Neural-network predictions (not simulated directly)

Within an ML model of a dielectric-dependent hybrid + spin-orbit coupling, β-In0.25Ga1.75O3/β-Al1.25Ga0.75O3 on β-Ga2O3(001) (remark: this method failed a lab check) is found to have a CBO (β-Al1.25Ga0.75O3 − β-In0.25Ga1.75O3) of 1.25 eV. the junction between La0.5Bi0.5Sc0.75In0.25O3 and AgTaO3 (substrate: Sr0.5Ca0.5Zr0.75Ti0.25O3(001)) was studied in an ML model of a dielectric-dependent hybrid + spin-orbit coupling (remark: this method failed a lab check), where its CBO (AgTaO3 − La0.5Bi0.5Sc0.75In0.25O3) equals -0.76 eV. Within an ML model of a dielectric-dependent hybrid + spin-orbit coupling, the junction between β-AlGaO3 and β-(InxGa1−x)2O3 (x = 0.25) (substrate: β-Al1.25Ga0.75O3(010)) (remark: this method failed a lab check) is found to have a CBO (β-In0.5Ga1.5O3 − β-AlGaO3) of -1.77 eV. the junction between CaZrO3 and KxAg1−xTaO3 (x = 0.5) (substrate: SrTiO3(001)) was studied in an ML model of a dielectric-dependent hybrid + spin-orbit coupling (remark: this method failed a lab check), where its CBO (K0.5Ag0.5TaO3 − CaZrO3) equals -2.11 eV. the junction between SrHfxGe1−xO3 (x = 0.5) and CaHfxTi1−xO3 (x = 0.25) (substrate: K0.5Ag0.5NbO3(001)) was studied in an ML model of a dielectric-dependent hybrid + spin-orbit coupling (remark: this method failed a lab check), where its CBO (CaHf0.25Ti0.75O3 − SrHf0.5Ge0.5O3) equals -2.58 eV. Within an ML model of a dielectric-dependent hybrid + spin-orbit coupling, β-Al0.5In0.25Ga1.25O3/β-Al1.25In0.5Ga0.25O3 on β-Al0.75Ga1.25O3(−201) (remark: this method failed a lab check) is found to have a CBO (β-Al1.25In0.5Ga0.25O3 − β-Al0.5In0.25Ga1.25O3) of 0.32 eV. the junction between KxAg1−xNbO3 (x = 0.5) and PbTiO3 (substrate: PrScO3(001)) was studied in an ML model of a dielectric-dependent hybrid + spin-orbit coupling (remark: this method failed a lab check), where its CBO (PbTiO3 − K0.5Ag0.5NbO3) equals 0.35 eV. Within an ML model of a dielectric-dependent hybrid + spin-orbit coupling, SrHf0.5Sn0.5O3/K0.5Na0.5TaO3 on SrTiO3(001) (remark: this method failed a lab check) is found to have a CBO (K0.5Na0.5TaO3 − SrHf0.5Sn0.5O3) of -2.66 eV.